Nb12N13 (space group P63/m)
functional: ML-r²SCAN
predicted band gap: 0.00 eV

a-SiO₂/a-HfO₂ interface with Be–Tm oxide interlayer (cation ratio 50:50)
functional: ML-r²SCAN
remark: a learned potential made the glass; this method failed a lab check; the HfO2 is largely crystalline
threshold-voltage change (ΔVTH): -0.133 V

monoclinic SrNdFeVO₆ (space group #7)
functional: ML-r2SCAN+U
modulus of rigidity: 85 GPa

amorphous (SiO₂)₀.₆₄₂(Ta₂O₅)₀.₂₃₅(BaO)₀.₁₂₃
functional: ML-r2SCAN with HSE06's shift
remark: a learned potential made the glass; this method failed a lab check
predicted optical band gap Eg from the Tauc plot: 5.13 eV

ZrNi₃ (101̄0) (P6₃/mmc) deposited on La₄Ti₃O₁₂ (0001) (R3̄)
functional: ML-r2SCAN+rVV10
remark: this method failed a lab check
ideal work of separation (W_sep): 2.11 J/m^2

BaFe2H6 (space group P6/mmm), (0001) surface
functional: ML-r²SCAN
surface formation energy: 0.82 J/m^2

lead (111) on yttrium orthoaluminate (010)
functional: ML-r2SCAN+rVV10 with HSE06 band edges
n-SBH: 3.70 eV

La3AlHgTe7 (space group R3), interstitial Hg
functional: an ML model of the study of a defect (r2SCAN, against HSE06's band edges)
remark: further charges may be stable
defect formation energy E_f (EF at midgap, most favorable chemical potentials): 0.98 eV